orthorhombic SnAuBa (Imm2) by ML-DFT-r2SCAN -> ρλ along the worst axis 77 ×10⁻¹⁶ Ω m²